According to ML-G0W0 with spin-orbit coupling, Mg2ZnWN4 (Pmn21) has a predicted E_gap of 4.69 eV.
At the ML-DD-r2SCANH with spin-orbit coupling level, W3NbLu2LaO14 (P-1) shows a predicted E_gap of 1.89 eV.
According to ML-HSE06, KAgMg2H2Br4 (P21) has a predicted E_gap of 4.23 eV.
At the ML-HSE06+D3 level, calcium zirconium selenide (CaZrSe3) (Pnma) shows a predicted E_gap of 1.07 eV.